compound  space group  method  result
C12H24CoN18O10  P-1  ML-r2SCAN+rVV10  distance to the next conduction band 0.43 eV
ZnAu2(CN)4  C2/c  ML-r2SCAN+rVV10  volume 18.0 Å³ per atom
B9H16BrNO5  P-1  ML-r2SCAN+rVV10 shifted to the HSE06 gap  Abbe number 48.3
CaLa3Pt3  R-3  ML-DFT-r2SCAN  highest plasma frequency 2.22 eV
Re2O5(WO4)2  Pba2  ML-r2SCAN+rVV10  transverse sound speed 2.29 km/s
Lu8ThC2Se4F6  C2/m  ML-DFT-r2SCAN  magnetic moment 0.000 μB per atom
Al7In8SbSe8S14  P21/c  ML-r2SCAN+rVV10  estimated least direct gap slope with log volume 0.05 eV
Na2Ca3Ta2O9  R32  ML-r2SCAN shifted to the HSE06 gap  refractive index at 589 nm 1.85